Estimated by a model fitted to DFT

ML-r2SCAN+rVV10 gives HfW2(111) [Fd-3m] covered by tin(110) [I41/amd] a W_sep of 3.51 J/m².
ML-r2SCAN+rVV10 gives palladium monotelluride (10-11) [P63/mmc] covered by YCu5(10-10) [P6/mmm] a W_sep of 2.4 J/m².
ML-r2SCAN+rVV10 gives P4/mmm CuAu(110) on Pm-3m YMg(110) a W_sep of 2.98 J/m².
ML-r2SCAN+rVV10 gives Nb3B4(001) [Immm] covered by LaNi2(100) [Fd-3m] a W_sep of 3.54 J/m².
ML-r2SCAN+rVV10 predicts that molybdenum dioxide (10-1) [P21/c] covered by vanadium aluminum carbide (0001) [P63/mmc] has a W_sep of 4.66 J/m².
ML-r2SCAN+rVV10 predicts that CaAgP(10-10) [P-62m] covered by tungsten diselenide (0001) [P63/mmc] has a W_sep of 0.59 J/m².
ML-r2SCAN+rVV10 predicts that R-3 Y6WO12(10-11) on R3m KBrO3(11-20) has a W_sep of 0.98 J/m².
ML-r2SCAN+rVV10 gives P42/mnm RuO2(100) on Pnma ThSe2(101) (remark: this method failed a lab check: work of separation) a W_sep of 1.69 J/m².
ML-r2SCAN+rVV10 predicts that tin tungstate (010) [Pnna] covered by VIr3(110) [Pm-3m] (remark: this method failed a lab check: work of separation) has a W_sep of 1.7 J/m².
ML-r2SCAN+rVV10 predicts that Cu3Au(100) [Pm-3m] covered by hafnium disilicide (010) [Cmcm] has a W_sep of 4.39 J/m².
ML-r2SCAN+rVV10 gives boron suboxide (01-12) [R-3m] covered by zinc monoarsenide (100) [Pbca] a W_sep of 2.22 J/m².
ML-r2SCAN+rVV10 gives P63/mmc PdTe(0001) on Fd-3m YNi2(110) a W_sep of 3.51 J/m².
ML-r2SCAN+rVV10 gives zinc selenide (110) [F-43m] covered by silver indium sulfide (110) [I-42d] a W_sep of 1.1 J/m².
ML-r2SCAN+rVV10 gives Hf5Te4(110) [I4/m] covered by CuAu(110) [P4/mmm] a W_sep of 1.64 J/m².
ML-r2SCAN+rVV10 predicts that ruthenium(0001) [P63/mmc] covered by TiW(100) [Fd-3m] [bcc (100)] has a W_sep of 5.1 J/m².
ML-r2SCAN+rVV10 predicts that the Sr-terminated orthorhombic perovskite-type strontium zirconate (010)–CuZn(110) interface (remark: this method failed a lab check: a work of adhesion's change between two substrates) has a W_sep of 0.98 J/m².
ML-r2SCAN+rVV10 predicts that the MnP-type nickel germanide (210)–niobium(110) interface (remark: this method has passed no lab check, and failed one on pairs that react) has a W_sep of 3.36 J/m².
ML-r2SCAN+rVV10 predicts that iron monoboride (110) [Pnma] covered by copper(100) [Fm-3m] has a W_sep of 3 J/m².
ML-r2SCAN+rVV10 predicts that neodymium oxide (0001) [P-3m1] covered by silicon ditelluride (10-10) [P-3m1] (remark: this method failed a lab check: work of separation) has a W_sep of 0.47 J/m².
ML-r2SCAN+rVV10 predicts that the olivine-type beryllium aluminate (101)–beryllium(0001) interface (remark: this method failed a lab check: a work of adhesion's change between two substrates) has a W_sep of 1.16 J/m².
ML-r2SCAN+rVV10 gives pentatungsten trisilicide (110) [I4/mcm] covered by YZn(100) [Pm-3m] a W_sep of 3.49 J/m².
ML-r2SCAN+rVV10 predicts that NiAl(110) on B2O3(01−11) (trigonal boria structure) (remark: this method failed a lab check: a work of adhesion's change between two substrates) has a W_sep of 0.54 J/m².
ML-r2SCAN+rVV10 gives R-3 CaPtF6(01-12) on Cm ScAl3N4(010) [wurtzite (11-20)] a W_sep of 2 J/m².
ML-r2SCAN+rVV10 predicts that tantalum(110) [Im-3m] covered by tungsten(100) [Im-3m] has a W_sep of 5.37 J/m².
ML-r2SCAN+rVV10 gives Fm-3m PbF2(111) on C2221 Y3TaO7(110) a W_sep of 1.41 J/m².
ML-r2SCAN+rVV10 gives carbon(0001) [P63/mmc] covered by BaAg2(112) [Imma] a W_sep of 0.56 J/m².
ML-r2SCAN+rVV10 predicts that Ni3Ge(111) [Pm-3m] covered by Ni2In3(0001) [P-3m1] has a W_sep of 2.45 J/m².
ML-r2SCAN+rVV10 predicts that lanthanum aluminate (11-20) [R-3c] covered by copper germanium sulfide (010) [Cc] has a W_sep of 1.16 J/m².
ML-r2SCAN+rVV10 predicts that strontium orthovanadate (01-12) [R-3m] covered by zirconium triselenide (001) [P21/m] has a W_sep of 0.32 J/m².
ML-r2SCAN+rVV10 gives P63/mmc Ti(0001) on Cmc21 MoP2(010) a W_sep of 4.61 J/m².
ML-r2SCAN+rVV10 predicts that Ca3GeO(121) [Imma] covered by SrHg(110) [Pm-3m] (remark: this method failed a lab check: work of separation) has a W_sep of 0.95 J/m².
ML-r2SCAN+rVV10 predicts that LaPb3(111) [Pm-3m] covered by yttrium disilicide (11-20) [P6/mmm] has a W_sep of 1.24 J/m².